# Machine-learning estimates

ML-r2SCAN+rVV10 run on C12H12Cl2CuF8O8 (C2/m) finished: electron density of states mass = 13.6 m_e
ML-r²SCAN run on Sr5Co4Pt (P4/mmm) finished: interband ε2 (1.25 eV) = 19.6